Estimates, from a fitted model

ML-estimated volume per atom [Å³ per atom]:
Co5Eu: 14.40
Nd7Se6F9: 18.65
P21/c BaCuP2S7: 23.2
CeB2Pd2C: 13.02
Sb2SeO6: 13.55
GaF4: 11.84
CaSeO4·2H2O: 10.94
W2Ir3Mo10Dy3: 17.17
Hg6O5N4Br2: 18.33
Li2VW3O8: 10.44
Te3P2MoO2F12: 17.20
Ga2La5C2: 26.0
P2WCl2O14: 14.89
Na10SnSi4SO2: 22.6
Te4Ir3: 22.3
IrCe6O12: 14.14